# Estimates from a network trained on simulations for materials that may not exist

- interface of ZnCdSe (Zn content 18.75%) with AlAs on In0.8125Ga0.1875P(001): ML-HSE06 + spin-orbit coupling (remark: this method failed a lab check) hole barrier from Zn0.1875Cd0.8125Se into AlAs -0.4 eV